# Machine-learning estimates for possibly hypothetical materials

Os3Cr (P6_3/mmc), (10-10) face / ML-r2SCAN meta-GGA / work function φ 4.88 eV